Surrogate-model predictions

film of La2BiO2 (101) (I4/mmm) on Ho2O2Se (01-11) (P-3m1)
functional: ML-estimated r2SCAN+rVV10
remark: this method failed a lab check: work of separation
ideal work of separation: 1.3 J/m^2